Estimates for ideal, clean interfaces

Q: What does surrogate r2SCAN+rVV10 give for Pm-3m TiRe(110) on Pmmn Cu3Al(100)?
A: The ideal work of separation (W$_{sep}$) is 4.27 J m-2.

Q: What does surrogate r2SCAN+rVV10 give for TaS$_{2}$ (0001) deposited on MnPS$_{3}$ (001) (remark: this method failed a lab check: work of separation)?
A: The ideal work of separation (W$_{sep}$) is 0.32 J m-2.

Task: estimate the surrogate r2SCAN+rVV10 result for I4/mmm VNi3(001) on I4/mmm OsAl2(001) (remark: this method failed a lab check: work of separation).
Answer: ideal work of separation (W$_{sep}$) 3.92 J m-2

Task: estimate the surrogate r2SCAN+rVV10 result for HfB$_{2}$ (10$\bar{1}$1) deposited on Ni$_{3}$P (101).
Answer: ideal work of separation (W$_{sep}$) 4.02 J m-2

Task: estimate the surrogate r2SCAN+rVV10 result for Pm-3m YPt3(100) on Fd-3m Ge(110) (remark: this method failed a lab check: work of separation).
Answer: ideal work of separation (W$_{sep}$) 3.83 J m-2

Q: What does surrogate r2SCAN+rVV10 give for WSi$_{2}$ (001) deposited on SiO$_{2}$ (110) (I$\bar{4}$2d) (remark: this method failed a lab check: work of separation)?
A: The ideal work of separation (W$_{sep}$) is 2 J m-2.

Q: What does surrogate r2SCAN+rVV10 give for TiAl$_{3}$ (001) deposited on PtAs$_{2}$ (100) (remark: this method failed a lab check: work of separation)?
A: The ideal work of separation (W$_{sep}$) is 2.79 J m-2.

Q: What does surrogate r2SCAN+rVV10 give for Y$_{2}$C (0001) deposited on PrMg$_{2}$ (111)?
A: The ideal work of separation (W$_{sep}$) is 1.77 J m-2.

Task: estimate the surrogate r2SCAN+rVV10 result for Cr$_{5}$B$_{3}$ (001) deposited on AlAs (100) (remark: this method failed a lab check: work of separation).
Answer: ideal work of separation (W$_{sep}$) 4.08 J m-2

Q: What does surrogate r2SCAN+rVV10 give for Cu$_{3}$Au (111) deposited on Ta$_{3}$B$_{2}$ (111)?
A: The ideal work of separation (W$_{sep}$) is 3.8 J m-2.

Task: estimate the surrogate r2SCAN+rVV10 result for Ta$_{2}$O$_{5}$ (100) deposited on SrCaSi (001).
Answer: ideal work of separation (W$_{sep}$) 1.15 J m-2

Task: estimate the surrogate r2SCAN+rVV10 result for Ti$_{2}$C (100) deposited on BiOF (001) (remark: this method failed a lab check: work of separation).
Answer: ideal work of separation (W$_{sep}$) 2.17 J m-2

Task: estimate the surrogate r2SCAN+rVV10 result for Fm-3m Pd(110) on Cmcm Nb2B3(010).
Answer: ideal work of separation (W$_{sep}$) 4.55 J m-2

Task: estimate the surrogate r2SCAN+rVV10 result for NiB (010) deposited on PrHg (110).
Answer: ideal work of separation (W$_{sep}$) 2.38 J m-2

Q: What does surrogate r2SCAN+rVV10 give for AlInN$_{2}$ (100) [wurtzite (11-20)] deposited on InN (10$\bar{1}$0)?
A: The ideal work of separation (W$_{sep}$) is 2.05 J m-2.

Task: estimate the surrogate r2SCAN+rVV10 result for NdCd (110) deposited on Sr$_{2}$PdO$_{3}$ (001) (remark: this method failed a lab check: work of separation).
Answer: ideal work of separation (W$_{sep}$) 1.47 J m-2